formula, theory, remark, density [g/cm³]
amorphous 27.4In2O3·42MgO·30.6SiO2, ML-r2SCAN+rVV10, a learned potential made the glass, 4.8